Surrogate-model predictions

With ML-estimated r²SCAN+rVV10, we obtain for barium(110) on top of hafnium disilicide (111) (remark: this method has passed no lab check, and failed one on pairs that react) an interfacial work of separation of 1.9 J m⁻². Calculations on P63/mmc Ta2AlC(0001) on P63/mmc Cd(0001) with ML-estimated r²SCAN+rVV10 yield an interfacial work of separation of 3.4 J m⁻². Calculations on Ti5Se4(110) [I4/m] on trinickel silicide (100) [Pm-3m] with ML-estimated r²SCAN+rVV10 yield an interfacial work of separation of 2.5 J m⁻². With ML-estimated r²SCAN+rVV10, we obtain for NdZn(111) [Pm-3m] on platinum(100) [Fm-3m] an interfacial work of separation of 4.7 J m⁻². Calculations on cadmium selenide (10-10) [P63mc] on strontium zirconate (100) [Pm-3m] with ML-estimated r²SCAN+rVV10 yield an interfacial work of separation of 0.8 J m⁻². With ML-estimated r²SCAN+rVV10, we obtain for titanium dioxide (101) [P42/mnm] on MgO2H2(0001) [P-3m1] an interfacial work of separation of 0.5 J m⁻². Calculations on magnesium(10-10) [P63/mmc] on molybdenum(100) [Im-3m] with ML-estimated r²SCAN+rVV10 yield an interfacial work of separation of 2.8 J m⁻². With ML-estimated r²SCAN+rVV10, we obtain for Co2Al9(001) [P21/c] on rubidium azide (001) [I4/mcm] (remark: this method failed a lab check: work of separation) an interfacial work of separation of 0.9 J m⁻².